Machine-learning estimates, not calculations

Q: What does surrogate HSE06 give for a C–Li defect pair (C_Si–Li_i) in 4H-silicon carbide?
A: The binding energy (positive if they attract) (Fermi level at the valence band's top) is 0.56 eV.

Task: estimate the estimated HSE06 result for a Be–Se defect pair (BeHf–SeO) in m-hafnia (remark: shallow levels aren't counted).
Answer: transition level below conduction band (+2/0) 3.42 eV

Q: What does ML-HSE06 give for a Cl–F defect pair (Cl_i–F_i) in Si (silicon) (remark: shallow levels aren't counted)?
A: The transition level above valence band (+2/0) is 0.22 eV.

Q: What does ML-estimated HSE06 give for a Zn–Li defect pair (Zn_Al–Li_i) in theta-aluminum oxide?
A: The binding energy (positive if they attract) (Zn_Al(0) + Li_i(+1) → Zn_Al–Li_i(+1)) is 0.26 eV.

Task: estimate the ML-estimated HSE06 result for a C–Be defect pair (C_Ga–Be_i) in monoclinic gallium(III) oxide (remark: shallow levels aren't counted).
Answer: transition level above valence band (+3/+1) 3.22 eV

Q: What does surrogate r2SCAN give for diffusion of the Fe_Zn-V_Zn complex in ZnTe (zinc telluride) (charge state -1)?
A: The migration barrier is 1.3 eV.

Q: What does ML-predicted HSE06 give for a Ba–Mo defect pair (BaW–MoW) in 2H-tungsten diselenide (remark: shallow levels aren't counted)?
A: The transition level above valence band (+1/0) is 0.15 eV.

Task: estimate the ML-HSE06 result for a P–W defect pair (PO–WZr) in monoclinic zirconium dioxide (No. 14) (remark: shallow levels aren't counted).
Answer: transition level below conduction band (-1/-2) 0.31 eV

Q: What does estimated r2SCAN give for diffusion of the Ga_Ni-V_Ni complex in NiSi2 (nickel disilicide) (No. 225) (fluorite-type)?
A: The migration barrier is 3.19 eV.

Task: estimate the ML-estimated HSE06 result for a Fe–vacancy defect pair (FeAl–VN) in AlN (aluminum nitride) (remark: shallow levels aren't counted).
Answer: transition level above valence band (-1/-2) 5.07 eV

Task: estimate the ML-HSE06 result for Y on Ge's site next to interstitial vanadium (V, which isn't a vacancy) in alpha-quartz GeO2 (P3121).
Answer: binding energy (positive if they attract) (Y_Ge(0) + vanadium_i(+2) → Y_Ge–vanadium_i(+2)) 1.13 eV

Task: estimate the ML-predicted HSE06 result for a Li–P defect pair (LiSc–PO) in cubic scandia.
Answer: binding energy (positive if they attract) (Fermi level at mid-gap) 2.09 eV